Estimates, from a fitted model

Each compound, then its ML-estimated average atomic volume [Å³ per atom]
Pb3IClO4 | 20
CrAsPt (P-62m) | 15.4
CeP2Rh3 | 15.8
RbSmTe4 | 36
K3Yb2Te2Br13 | 35
P2HClO4 | 15.4
Sm3In0.9Ga0.1S6 | 23
Sr2In | 40
potassium metatitanate | 16.6
MnPt0.03Au1.97 | 16.6
Ca2ZnO2F2 | 12.9
H6O16Si3TiV2 | 10.6
C3H3PNCl2 | 15.1
IO7F4 | 14.3
Ca17Er16Zn8Pt4O57 | 12.7
Ba3Ga(BeN)3 | 18.7
CsLiH2WO5 | 14.6
Ag2TeMo3O12 | 13.7
V4KO5Cl | 13.0
RbCrV2O7 | 14.1
CaBaAsO4F (Cc) | 14.9
HfCuV | 15.9
ZrMnPd | 17.0
MnSb2H4O9 (P4/ncc, no. 130) | 9.7